Surrogate-model predictions

film of Ag(110) on YIr2(110) by ML-estimated r2SCAN+rVV10 => interfacial work of separation 2.8 J/m²
film of TbTe(100) on SrPd2(100) by ML-estimated r2SCAN+rVV10 => interfacial work of separation 1.57 J/m²
C2/m TaAs2(10-1) on Pm-3m NdZn(111) by ML-estimated r2SCAN+rVV10 => interfacial work of separation 2.38 J/m²
film of V2C(010) on fcc Co(111) by ML-estimated r2SCAN+rVV10 => interfacial work of separation 4.64 J/m²